A Se self-interstitial (Se_i) in tetragonal magnesium selenide (P4_2/mmc) (in the growth that favours it most) was studied in ML-r2SCAN+rVV10 with HSE06 band edges (remark: further charges may be stable), where its formation energy with Fermi level in mid gap equals 1.1 eV. orthorhombic AlBeCd3La3Te10 (P2_12_12) was studied in ML-r2SCAN and r2SCAN+rVV10, where its electronic permittivity equals 9. Within ML-r2SCAN meta-GGA, monoclinic Cu3Ga2S (C2/m) is found to have a phonon-limited resistivity at 300 K of 26 μΩ cm. amorphous Fe45Sc6B14P35 (at.%) was studied in ML-r2SCAN meta-GGA (remark: a learned potential made the glass; the modulus is about 15% above a fully relaxed glass's), where its Young's modulus equals 153 GPa. hexagonal Ni2O8W3 (P6_3mc) was studied in ML-r2SCAN+U, where its mean linear thermal expansion at 300 K equals 5 ppm/K. Within ML-r2SCAN meta-GGA, hexagonal Al3CaZn2 (P6/mmm) is found to have a shear modulus of 40 GPa. Within ML-r2SCAN meta-GGA, rhombohedral C2CaO6Sn (R-3) is found to have a hole mass of 4 m_e. Within ML-HSE06 hybrid DFT, orthorhombic Ba5Ga6O14 (Cmc2_1) is found to have an electronic permittivity of 3.2. Within ML-HSE06+D3, Sb2TeS2 (Pnma) is found to have a formation energy of -0.2 eV/atom. Within ML-r2SCAN+rVV10, orthorhombic Cs2MgS4Ti (Fddd) is found to have a mean electron effective mass of 2.6 m_e. Within ML-r2SCAN+rVV10, C12H12ClHgN4O4Cr4 (P-1) is found to have a mean electron effective mass of 9 m_e. amorphous Ta16Sb54Te14Se16 (at.%) was studied in ML-r2SCAN+rVV10 (remark: a learned potential made the glass), where its density equals 6.8 g/cm³. Within ML-r2SCAN+D3, amorphous Ga16Ge24Se60 (at.%) (remark: a learned potential made the glass) is found to have a formation energy of -0.3 eV/atom. Within ML-r2SCAN meta-GGA, triclinic HfNi3O13Rb6Zr (P-1) (at 300 K) is found to have an isotopically pure lattice thermal conductivity of 2.2 W/(m K). Within ML-r2SCAN with HSE06's shift, amorphous (HfO2)0.682(Al2O3)0.094(Lu2O3)0.082(SiO2)0.141 (remark: a learned potential made the glass; this method failed a lab check) is found to have an estimated Tauc gap of 5.7 eV. Within ML-r2SCAN meta-GGA, amorphous Ta0.96La0.04O1.2N0.84 (remark: a learned potential made the glass) is found to have a static dielectric constant of 25.